Estimated by a model fitted to DFT

Q: What does ML-estimated r²SCAN+rVV10 give for Fm-3m Tl2PtCl6(111) on P63mc InN(0001)B?
A: The work of separation W_sep is 0.8 J/m².

Task: estimate the ML-estimated r²SCAN+rVV10 result for cubic ZrO₂(110) with a BeSiN₂(010) overlayer.
Answer: work of separation W_sep 2.1 J/m²

Task: estimate the ML-estimated r²SCAN+rVV10 result for P212121 BeO2H2(001) on Fm-3m LiF(100).
Answer: work of separation W_sep 0.3 J/m²

Task: estimate the ML-estimated r²SCAN+rVV10 result for InSe(0001) [P6₃/mmc] with a TaNi₃(010) overlayer (remark: this method failed a lab check: work of separation).
Answer: work of separation W_sep 1.5 J/m²

Task: estimate the ML-estimated r²SCAN+rVV10 result for GeO₂(0001) (quartz structure) covered by Co(0001) (remark: this method failed a lab check: a work of adhesion's change between two substrates).
Answer: work of separation W_sep 0.3 J/m²

Task: estimate the ML-estimated r²SCAN+rVV10 result for P4/mbm Ta3B2(110) on Immm V3B4(001).
Answer: work of separation W_sep 5.2 J/m²

Q: What does ML-estimated r²SCAN+rVV10 give for Th₂N₂Te(103) with a BaSnO₃(110) overlayer?
A: The work of separation W_sep is 1.7 J/m².

Task: estimate the ML-estimated r²SCAN+rVV10 result for BaTe(100) with a tetragonal MoO₂(001) overlayer (remark: this method failed a lab check: work of separation).
Answer: work of separation W_sep 1.3 J/m²

Task: estimate the ML-estimated r²SCAN+rVV10 result for LuNiSb(110) with a V₈N(110) overlayer (remark: this method failed a lab check: work of separation).
Answer: work of separation W_sep 3 J/m²

Q: What does ML-estimated r²SCAN+rVV10 give for Zr₃AlN(010) with a Cu(100) overlayer?
A: The work of separation W_sep is 3.6 J/m².

Task: estimate the ML-estimated r²SCAN+rVV10 result for Cmcm YGe(010) on Imm2 Cu2GeTe3(010).
Answer: work of separation W_sep 1.4 J/m²

Task: estimate the ML-estimated r²SCAN+rVV10 result for AlGaN₂(110) [wurtzite (10-10)] with a SrIn₂O₄(001) overlayer.
Answer: work of separation W_sep 2.4 J/m²